* crystalline Zr3Co/HfO2 gate stack, with 2 O/nm² at the interface: ML-DFT (r2SCAN) (remark: a learned potential made the glass) rigid work of separation 3.81 J/m^2
* InTc/Al2O3 gate stack: ML-DFT (r2SCAN) (remark: a learned potential made the glass) rigid work of separation 0.45 J/m^2